Estimates, from a fitted model

# ML-estimated E_g [eV]; ML-estimated rigidity [gigapascals]; ML-estimated melting point [K]; ML-estimated Young's modulus E [GPa]; ML-estimated heat of formation [eV/atom]
Pt₄SeS₂.₈₈O₀.₁₂: 0.9, 32.5, 1441, 85, -0.38
Ag₀.₉₄Cu₀.₀₆BiP₂Se₆: 1.4, 13.1, 821, 33.8, -0.21
Sb0.5Bi0.5S2: 1.3, 18.0, 917, 43.7, -0.28
BaTi₀.₉₂Sn₀.₀₈O₃ [P6₃/mmc, No. 194]: 3.2, 73, 1825, 191, -3.36
BrF₃Cl₂: 3.3, 5.3, 201, 13.7, -0.62
RbGe₀.₉₆Pt₀.₀₄B₃O₇: 4.5, 34.6, 1226, 85, -2.45
Cs₄SiBi₂S₇: 1.9, 9.5, 1003, 24.1, -1.03
HgB₂Te₄: 1.3, 18.3, 880, 46.1, 0.03
Na₂Cd₃Ge₂S₈: 2.9, 14.0, 1064, 37.7, -0.82
CaZn1.6Cd0.4N2: 1.7, 77, 1556, 188, -0.55
PbI₁.₄Te₀.₆: 1.5, 9.0, 707, 23.0, -0.46
CaFe2O6: 0.78, 51, 1342, 131, -1.70
Cu₂HgAl₂Se₅: 1.5, 24.6, 1257, 64, -0.65
Na₂HgSnSe₄: 1.9, 10.6, 919, 27.3, -0.73
Cu0.378Na0.042Bi2Se3: 0.67, 16.5, 939, 42.7, -0.33
Rb2SiBr4.1Cl1.9: 4.0, 6.0, 653, 15.1, -1.58